Estimates, from a fitted model

Columns: ML-estimated bandgap [electron volts]; ML-estimated enthalpy of formation [eV atom⁻¹]; ML-estimated Young's modulus [GPa]; ML-estimated total thermal conductivity [W/(m K)]; ML-estimated static relative permittivity
LaSiTe₃ (P3̄1m, No. 162) is 1.28, -0.99, 40.9, 0.80, 15
TbTi2PO8 (I41/amd) is 3.84, -3.27, 164, 3.41, 15
Li2O5 is 1.96, -0.80, 58, 2.40, 7.8
Zn₂Nb₅Sr₆PO₂₃ is 3.83, -3.01, 143, 1.18, 26
W₂Y₄Rb₃Cl₃O₂₄ is 4.25, -1.94, 54, 1.37, 9
PdCd₂La₂K₂Se₈ is 1.65, -1.34, 44.4, 0.82, 13
HIO4 is 3.46, -0.31, 35.2, 2.75, 6.6
ZrTeO is 1.23, -2.36, 74, 4.67, 23
Ni₃Ca₃Li₂S₂F₁₀ is 3.64, -2.84, 96, 2.72, 7.5
Na0.75Li1.25SrGeS4 is 3.77, -1.43, 53, 1.68, 11
MnLiSiH₂O₅ is 3.14, -2.17, 112, 2.56, 7.8
Al₃.₈In₀.₂C₃ is 2.20, -0.28, 250, 12.1, 17
AgMnAsS₂ is 1.64, -0.46, 56, 0.69, 17
NaFeP₁.₉As₀.₁O₇ is 2.44, -2.33, 108, 3.82, 9
Ca₃Eu₁.₄Y₀.₆As₄O₁₂ is 2.45, -2.58, 88, 2.34, 11
Ce₀.₀₁La₀.₉₉TeBr is 1.74, -2.02, 59, 0.91, 16